Machine-learning estimates, not calculations

ML-estimated r²SCAN+rVV10 predicts that P63/mmc Mg(10-10) on P3221 SiO2(10-10) (remark: this method failed a lab check: work of separation) has a work of separation of 2.8 J/m^2. ML-estimated r²SCAN+rVV10 predicts that cubic NbRh3(100) on a cubic RbF(100) substrate (remark: this method failed a lab check: work of separation) has a work of separation of 0.9 J/m^2. ML-estimated r²SCAN+rVV10 gives hexagonal TaB2(10-11) on a tetragonal Fe2B(101) substrate a work of separation of 3.4 J/m^2. ML-estimated r²SCAN+rVV10 gives cubic CoAl(110) on a trigonal La2O2S(0001) substrate (remark: this method failed a lab check: work of separation) a work of separation of 1 J/m^2. ML-estimated r²SCAN+rVV10 predicts that hexagonal Al5C3N(0001) on a cubic ZnTe(110) substrate has a work of separation of 0.3 J/m^2. ML-estimated r²SCAN+rVV10 predicts that Sr(001) on a C-terminated Ti3AlC(001) substrate (remark: this method has passed no lab check, and failed one on pairs that react) has a work of separation of 1.4 J/m^2. ML-estimated r²SCAN+rVV10 predicts that cubic Co2FeAl(111) on a rhombohedral RbDyO2(0001) substrate (remark: this method failed a lab check: work of separation) has a work of separation of 0.4 J/m^2. ML-estimated r²SCAN+rVV10 gives hexagonal C(0001) on an orthorhombic Ca3SiO(110) substrate (remark: this method failed a lab check: work of separation) a work of separation of 0.6 J/m^2. ML-estimated r²SCAN+rVV10 gives tetragonal Sn(100) on a hexagonal Hf3Al3C5(0001) substrate a work of separation of 2.2 J/m^2. ML-estimated r²SCAN+rVV10 gives C2/m TaSb2(001) on Pmc21 AlGaN2(100) [wurtzite (11-20)] (remark: this method failed a lab check: work of separation) a work of separation of 2.2 J/m^2. ML-estimated r²SCAN+rVV10 predicts that tetragonal InGaSb2(100) [zincblende (110)] on a rhombohedral TiNb3O6(10-11) substrate has a work of separation of 0.5 J/m^2. ML-estimated r²SCAN+rVV10 predicts that orthorhombic DyCl3(001) on a cubic InAs(110) substrate has a work of separation of 0.3 J/m^2. ML-estimated r²SCAN+rVV10 gives Be(0001) on a TiSi(110) substrate (remark: this method has passed no lab check, and failed one on pairs that react) a work of separation of 2.5 J/m^2. ML-estimated r²SCAN+rVV10 gives hexagonal Pt2B(0001) on a tetragonal Sr2Nb5O9(001) substrate a work of separation of 2 J/m^2. ML-estimated r²SCAN+rVV10 predicts that Na(110) on a WO2(111) substrate (remark: this method has passed no lab check, and failed one on pairs that react) has a work of separation of 1.1 J/m^2. ML-estimated r²SCAN+rVV10 predicts that orthorhombic Pd7Se4(110) on a hexagonal K3Sb(0001) substrate (remark: this method failed a lab check: work of separation) has a work of separation of 1.1 J/m^2. ML-estimated r²SCAN+rVV10 gives hexagonal Cd(10-11) on a tetragonal Sn(110) substrate a work of separation of 1.2 J/m^2. ML-estimated r²SCAN+rVV10 predicts that tetragonal LiOH(001) on an orthorhombic Ag2SeO4(011) substrate has a work of separation of 0.4 J/m^2. ML-estimated r²SCAN+rVV10 predicts that P21/m TaS3(10-2) on I-42d AgAlS2(101) (remark: this method failed a lab check: work of separation) has a work of separation of 0.3 J/m^2. ML-estimated r²SCAN+rVV10 gives tetragonal Ti2N(210) on a hexagonal WS2(0001) substrate (remark: this method failed a lab check: work of separation) a work of separation of 1.9 J/m^2. ML-estimated r²SCAN+rVV10 gives tetragonal MnPt(001) on an orthorhombic BaCu4S3(010) substrate (remark: this method failed a lab check: work of separation) a work of separation of 1.5 J/m^2. ML-estimated r²SCAN+rVV10 predicts that orthorhombic ZrGe(110) on a rhombohedral Y2C(10-14) substrate has a work of separation of 2 J/m^2. ML-estimated r²SCAN+rVV10 gives tetragonal Ti5Te4(110) on a trigonal PtS2(0001) substrate (remark: this method failed a lab check: work of separation) a work of separation of 0.5 J/m^2. ML-estimated r²SCAN+rVV10 predicts that I4/mmm BaO2(110) on F-43m InAs(111)A has a work of separation of 0.6 J/m^2.